Machine-learning estimates, not calculations

- ThSe (100) grown on cubic CdSe (100): ML-predicted r2SCAN+rVV10 (remark: this method failed a lab check: work of separation) work of separation 1.17 J/m^2
- Mo (110) grown on ScPt₃ (111): ML-predicted r2SCAN+rVV10 work of separation 4.57 J/m^2